orthorhombic lithium tetrachlorogallate (P2₁2₁2₁) by ML-r2SCAN+rVV10 and r2SCAN => absolute value of the hydrostatic piezoelectric charge coefficient 0.00 pC/N
triclinic Ga₃CuSb₂Se₂ (P1) by ML-r2SCAN+rVV10 and r2SCAN => absolute value of the hydrostatic piezoelectric charge coefficient 0.91 pC/N
orthorhombic Zn₂Cd₃TeSe₄ (Imm2) by ML-r2SCAN+rVV10 and r2SCAN => absolute value of the hydrostatic piezoelectric charge coefficient 0.27 pC/N
orthorhombic Zr₂PbBaO₆ (Imm2) by ML-r2SCAN+rVV10 and r2SCAN => absolute value of the hydrostatic piezoelectric charge coefficient 10.42 pC/N
hexagonal InMnY₃S₇ (P6₃) by ML-r2SCAN and HSE06 => absolute value of the hydrostatic piezoelectric charge coefficient 5.90 pC/N
orthorhombic iridium tetrafluoride (Fdd2) by ML-r2SCAN and HSE06 => absolute value of the hydrostatic piezoelectric charge coefficient 10.28 pC/N
orthorhombic ZnSr₂SbAs (Cmc2₁) by ML-r2SCAN+rVV10 and r2SCAN => absolute value of the hydrostatic piezoelectric charge coefficient 1.09 pC/N
monoclinic Hg₂Cd₄BeMgTe₈ (P2₁) by ML-r2SCAN+rVV10 and r2SCAN => absolute value of the hydrostatic piezoelectric charge coefficient 0.37 pC/N
rhombohedral RhGaSr₃O₆ (R3m) by ML-r2SCAN meta-GGA => absolute value of the hydrostatic piezoelectric charge coefficient 1.74 pC/N
Y4O4Se3 (Amm2) by ML-r2SCAN meta-GGA => absolute value of the hydrostatic piezoelectric charge coefficient 0.28 pC/N
PbBi2Ta2O9 (Cmc21) by ML-r2SCAN meta-GGA => absolute value of the hydrostatic piezoelectric charge coefficient 34.79 pC/N
cubic SrMg₃O₄ (P4̄3m) by ML-r2SCAN meta-GGA => absolute value of the hydrostatic piezoelectric charge coefficient 0.00 pC/N
tetragonal Hg₃Ti₃Zr₃N₁₀ (I4̄2d) by ML-r2SCAN meta-GGA => absolute value of the hydrostatic piezoelectric charge coefficient 0.36 pC/N
monoclinic Sn₂HfBaS₇ (C2) by ML-r2SCAN meta-GGA => absolute value of the hydrostatic piezoelectric charge coefficient 3.82 pC/N
monoclinic GaMnLiTe₃ (Cm) by ML-r2SCAN+rVV10 and r2SCAN => absolute value of the hydrostatic piezoelectric charge coefficient 0.64 pC/N
orthorhombic Al₂InSbAs₂ (Cmc2₁) by ML-r2SCAN meta-GGA => absolute value of the hydrostatic piezoelectric charge coefficient 0.44 pC/N